# Output of a DFT surrogate for real and hypothetical materials

Calculations on the PbHfO₃/KₓNa₁₋ₓNbO₃ (x = 0.5) interface (substrate: AgNbO₃(001)) with an ML model of a dielectric-dependent hybrid with spin–orbit coupling (remark: this method failed a lab check) yield a VBM of PbHfO₃ relative to K₀.₅Na₀.₅NbO₃ of 0.9 eV.